Neural-network predictions for known or invented materials.

| Compound | Symmetry | Case | Method | E_vac − E_VBM [eV] |
|---|---|---|---|---|
| (010) ordered Ba0.5Sr1.5CaSnO5 surface | Pm, monoclinic | - | ML-r²SCAN | 4.68 |
| Cd2GeO4 | Cc | (010) surface | ML-r²SCAN | 6.81 |
| (10-12) Ba7Cu3H17 surface | P31c, trigonal | - | ML-r²SCAN | 3.45 |
| Co3PtO6 | P2/m | (111) surface | ML-r2SCAN+rVV10 | 5.81 |
| (001) MgMn5O8 surface | I-4m2, tetragonal | - | ML-r²SCAN | 4.69 |
| (1-20) C6H9N5O4 surface | P-1, triclinic | - | ML-r²SCAN | 6.26 |
| (30-1) monoclinic Bi3FeMo2O12 surface | - | - | ML-r2SCAN+rVV10 | 6.60 |
| (100) C16H12CoO6 surface | P21/c, monoclinic | - | ML-r2SCAN+rVV10 | 4.55 |